Estimates for ideal, clean interfaces

According to estimated r2SCAN+rVV10, tetragonal HfH2(112) deposited on tetragonal Sn(101) has an ideal work of separation (W_sep) of 1.8 J/m2.